# Predictions of a model fitted to DFT (not first-principles results)

We ran ML-r2SCAN on Zr0.47Si0.38Ti0.09B0.06O1.97 glass (remark: a learned potential made the glass) and found that its static relative permittivity is 12.0.
We ran ML-r2SCAN on Ni4Al2Sc (R-3m, rhombohedral) and found that its shear modulus G is 58 GPa.
When AlRu34O2 (P-3m1, trigonal) is calculated with ML-r2SCAN, the estimated band gap E_g is 0.00 eV.
We ran ML-r2SCAN+rVV10 on amorphous N52Nb29Hf19 oxide (remark: a learned potential made the glass) and found that its ΔE_f is -2.31 eV/atom.
When a-Al2O3 with a largely disordered W3Sr metal gate, with 7 interfacial O atoms per nm² is calculated with ML-r2SCAN (remark: a learned potential made the glass), the unrelaxed W_sep is 2.21 J/m^2.
We ran ML-r2SCAN on LiSrCuO2 (P4122) and found that its clamped-ion dielectric permittivity ε(∞) is 4.23.
We ran ML-r2SCAN on SrY3Zn2P3O3 (P-1) and found that its clamped-ion dielectric permittivity ε(∞) is 7.41.
We ran ML-r2SCAN+rVV10 on C8H6BrNO4 (P1, triclinic) and found that its conduction-band effective mass is 6.7 m0.
When an isolated Nb impurity in fcc arsenic is calculated with ML-r2SCAN, the solution enthalpy referenced to the pure solute element is -0.11 eV.
When amorphous Lu2O3 on monolayer WS2 is calculated with ML-r2SCAN with hybrid band edges (remark: a learned potential made the glass; this method failed a lab check), the conduction-edge offset (insulator relative to the semiconductor) is 2.80 eV.
When Ni(001) bonded to La2SiO5(−101) is calculated with ML-r2SCAN+rVV10 with HSE06 band edges, the n-SBH is 2.73 eV.
When Cd on S's site in La2CdS4 (Pnma) is calculated with ML-DD-RSH-CAM (remark: further charges may be stable), the acceptor ionization energy (1-/0) is 3.52 eV.